Properties predicted by machine learning for materials that may not exist (not first-principles results):

[ML-r2SCAN] Ta9Au [R-3m], (0001) facet: DFT-r2SCAN OH adsorption energy = -1.96 eV
[ML-r²SCAN+U] CsMoTcO7 [Pma2]: compression modulus = 22.5 GPa
[ML-r2SCAN] amorphous Al31Si30Ti30Sc9 oxide (remark: a learned potential made the glass): formation energy per atom (ΔEf) = -3.08 eV atom⁻¹
[ML-r²SCAN+rVV10] SiTe5 [P-3m1], (11-22) surface: workfunction = 4.79 eV
[ML-r2SCAN] TiYMnCo [P4mm]: formation enthalpy = -0.09 eV atom⁻¹
[ML-r²SCAN+rVV10 with HSE06 band edges] SnF4 [I4/mmm], point defect Mn_Sn (remark: further charges may be stable): (0/-1) CTL above the VBM = 3.83 eV
[ML-r²SCAN+rVV10] R-3m Bi2Te2Se(0001) on Amm2 BaTiO3(100) (remark: this method failed a lab check): interface separation energy = 0.37 J m⁻²
[ML-r²SCAN+rVV10] HfTaCu3Te6S2 [P-3m1]: compression modulus = 31.1 GPa
[ML-r2SCAN] Mg dissolved in Al at 550 K: Gibbs energy of GB segregation = -0.32 eV
[ML-r²SCAN+rVV10] wurtzite-type AlN (10−10) covered by V (110) (remark: this method failed a lab check): work of interfacial separation per unit area = 3.26 J m⁻²
[ML-r²SCAN with HSE06's shift] melt-quenched amorphous Ge38Te49S13 (at.%) (remark: a learned potential made the glass; this method failed a lab check): predicted Tauc optical gap = 0.54 eV
[ML-r²SCAN+rVV10] ZnCd3In12Sn4P20 [R-3]: predicted bandgap = 0.72 eV
[ML-r2SCAN] BaVFe3O5F6 [P3], 300 K: κL (isotopically pure) = 2.12 W/m-K
[ML-HSE06] half-Heusler LiInSi: predicted bandgap = 0.54 eV
[ML-r2SCAN] Tl4Ca3O9 [Cm], (10-1) surface: valence band maximum below the vacuum level = 5.36 eV
[ML-r2SCAN] Mg3Os on an a-ZrO2 substrate (remark: a learned potential made the glass; this method failed a lab check): effective work function (EWF) = 3.51 eV